Estimated by a model fitted to DFT

compound  method  remark  ideal work of separation [J/m²]
Cmcm LaRh(111) on R-3m Al4C3(0001)  estimated r²SCAN+rVV10  this method failed a lab check: work of separation  1.43